Machine-learning estimates for possibly hypothetical materials (not first-principles results):

At the ML-DFT-HSE06 level, Nb$_2$SiS$_{10}$ (space group P2$_1$2$_1$2, No. 18) shows a predicted band gap E$_g$ of 2.16 eV. At the ML-DFT-HSE06 level, MgSiAs$_2$ (space group P2$_1$, No. 4) shows a predicted band gap E$_g$ of 1.74 eV. According to ML-DFT-HSE06, BaLaCr2O8 (space group C2) has a predicted band gap E$_g$ of 1.57 eV. At the ML-DFT-HSE06 level, La$_2$Ho$_8$ThSi$_2$Au (space group C2/m, No. 12) (remark: 4f levels left out) shows a predicted band gap E$_g$ of 0.00 eV. According to ML-DFT-HSE06, Li$_6$YAs$_3$ (space group P6$_3$mc, No. 186) has a predicted band gap E$_g$ of 1.21 eV. At the ML-HSE06+D3 level, La2AgInS5 (space group Cmc21) shows a predicted band gap E$_g$ of 1.93 eV. At the ML-evGW0 level, InYAs2 (space group Pna21) shows a predicted band gap E$_g$ of 1.65 eV. According to ML-G0W0 with spin-orbit coupling, Ta3Co3Sb4 (space group I-43d) has a predicted band gap E$_g$ of 0.70 eV. At the ML-DFT-HSE06 level, Tl2Mn2(SO4)3 (space group P213) shows a predicted band gap E$_g$ of 5.60 eV. According to ML-DFT-HSE06, La2Au (space group P63/mmc) has a predicted band gap E$_g$ of 0.00 eV. According to ML-DFT-HSE06, La$_4$Sb$_3$H$_3$ (space group I$\bar{4}$3d, No. 220) has a predicted band gap E$_g$ of 0.79 eV. At the ML-DFT-HSE06 level, Na$_3$In$_2$AlTe$_6$ (space group I$\bar{4}$2d, No. 122) shows a predicted band gap E$_g$ of 2.26 eV. At the ML-DFT-HSE06 level, CaPtCd (space group R3m, No. 160) shows a predicted band gap E$_g$ of 0.00 eV. According to ML-DFT-HSE06, MnRh$_5$Zn$_6$ (space group Immm, No. 71) has a predicted band gap E$_g$ of 0.00 eV. According to ML-DFT-HSE06, Pb$_7$SiTe$_8$ (space group Fm$\bar{3}$m, No. 225) has a predicted band gap E$_g$ of 0.74 eV. At the ML-DFT-HSE06 level, SrBi$_2$W$_2$O$_{10}$ (space group C2/c, No. 15) shows a predicted band gap E$_g$ of 4.14 eV. According to ML-DFT-HSE06, Ag$_4$BiIn$_3$(SeO$_4$)$_8$ (space group C2/m, No. 12) has a predicted band gap E$_g$ of 3.12 eV. At the ML-DFT-HSE06 level, SrZrV2O8 (space group P-3m1) shows a predicted band gap E$_g$ of 4.50 eV. At the ML-DFT-HSE06 level, AlSiAsO6 (space group Imm2) shows a predicted band gap E$_g$ of 5.10 eV. According to ML-DFT-HSE06, C$_{15}$H$_{11}$BaCl$_2$ (space group P2$_1$, No. 4) has a predicted band gap E$_g$ of 2.87 eV. At the ML-DFT-HSE06 level, BaTa8O14 (space group Pbam) shows a predicted band gap E$_g$ of 0.94 eV. At the ML-DFT-HSE06 level, Sr$_8$TeSeN$_4$ (space group P$\bar{6}$m2, No. 187) shows a predicted band gap E$_g$ of 1.66 eV. At the ML-DFT-HSE06 level, C16H15CdClHf2O2S (space group P-1) shows a predicted band gap E$_g$ of 3.79 eV. According to ML-DFT-HSE06, Cs$_8$CrTe$_3$As$_{14}$O$_{13}$ (space group P$\bar{1}$, No. 2) has a predicted band gap E$_g$ of 2.08 eV. According to ML-DFT-HSE06, NaCuSO$_3$F (space group Pnma, No. 62) has a predicted band gap E$_g$ of 3.67 eV. At the ML-DFT-HSE06 level, Y$_4$GaSe$_3$ (space group P2/c, No. 13) shows a predicted band gap E$_g$ of 0.00 eV. According to ML-DFT-HSE06, NaSr$_2$IO$_6$ (space group C2/m, No. 12) has a predicted band gap E$_g$ of 4.65 eV. At the ML-DFT-HSE06 level, Y$_2$AgSe (space group Cmcm, No. 63) shows a predicted band gap E$_g$ of 0.00 eV. At the ML-DFT-HSE06 level, Rh$_4$PdSn$_2$ (space group Cmmm, No. 65) shows a predicted band gap E$_g$ of 0.00 eV. At the ML-HSEsol level, Y$_2$SiN$_3$ (space group Cmce, No. 64) shows a predicted band gap E$_g$ of 0.10 eV. According to ML-DFT-HSE06, Li$_2$AgLuBr$_6$ (space group C2, No. 5) has a predicted band gap E$_g$ of 4.77 eV. At the ML-DFT-HSE06 level, LuTiO$_3$Cl (space group Pm$\bar{3}$m, No. 221) shows a predicted band gap E$_g$ of 4.37 eV.